| compound | symmetry | case | theory | result |
|---|---|---|---|---|
| LaInBi2As2S9 | C2/m | - | ML-r²SCAN+rVV10 | predicted V(dE_g/dV) 1.12 eV |
| orthorhombic Li2LaScTe4 | Pnma, orthorhombic | - | ML-r²SCAN+rVV10 | predicted direct band gap with SOC 0.96 eV |
| monoclinic Zn2CdO2Br2 | C2/m, monoclinic | - | ML-r²SCAN + SOC | band gap Eg including spin-orbit coupling (r2SCAN) 2.40 eV |
| orthorhombic NbSF3 | P212121, orthorhombic | - | ML-r2SCAN | transverse acoustic velocity 2.04 km s⁻¹ |
| SrNdGaO4 | Aem2 | - | ML-r2SCAN | centroid of the phonon DOS 302 cm^-1 |
| RbH(100)/CuInS2(110) | - | - | ML-r²SCAN+rVV10 with HSE06 band edges | conduction band offset ΔEc (positive if lower in the substrate) 2.15 eV |
| cubic LaMg3Pt | Pm-3m, cubic | - | ML-r2SCAN | DOS at EF 0.559 per eV per atom |
| monoclinic LiY9Nb2N12 | Pm, monoclinic | - | ML-r2SCAN | 700–1350 nm absorption cross section per volume of a sphere in water in the small-particle limit 16.0 μm²/μm³ |
| rhombohedral Sc4Ga4Te7 | R32, rhombohedral | - | ML-r2SCAN | width of the photon-energy range with hyperbolic dispersion 0.000 eV |
| tetragonal LaPdAl5 | P4/mmm, tetragonal | - | ML-r2SCAN | real part of the dielectric function at 633 nm 1.6 |
| triclinic Sn2Sb2O7 | P-1, triclinic | - | ML-HSE06 | predicted direct band gap with SOC 3.27 eV |
| rhombohedral GaAlO3 | R3c, rhombohedral | neutral vacant O site (Va(O)) | ML-r²SCAN+rVV10 | vacancy-induced change in total magnetic moment 0.002 Bohr magnetons |